Q: What does ML-r2SCAN+rVV10 give for CdMg4Se5 (#82)?
A: The predicted VBM–CBM gap is 2.81 eV.

Q: What does ML-r2SCAN with hybrid band edges give for the a-Ti0.7Zr0.3O2–4H-SiC interface (remark: a learned potential made the glass; this method failed a lab check)?
A: The conduction-band offset ΔE_c (Ti0.7Zr0.3O2 relative to 4H-SiC) is -0.32 eV.

Q: What does ML-r2SCAN give for MoB on InAlAs2(110)?
A: The interfacial energy γ is 1.82 J m⁻².

Q: What does ML-r2SCAN give for Ni9Hf2Zr (#166)?
A: The formation energy per atom is -0.44 eV atom⁻¹.

Task: estimate the ML-r2SCAN result for a-Si0.78Sc0.14Al0.08O1.89 (remark: a learned potential made the glass).
Answer: predicted bandgap with tail states 4.52 eV

Q: What does ML-r2SCAN+rVV10 give for cubic CsPbBr3(110) on top of K2SiF6(110) (remark: this method failed a lab check)?
A: The interfacial work of separation is 0.26 J m⁻².

Task: estimate the ML-r2SCAN result for the (107) surface of Sc4Fe2Ga3 (I4/mmm).
Answer: workfunction 3.73 eV

Q: What does ML-r2SCAN with HSE06's shift give for a-Al0.64Si0.23B0.13OxNy (N/(N+O) = 0.05) (remark: a learned potential made the glass; this method failed a lab check)?
A: The predicted Tauc band gap is 5.98 eV.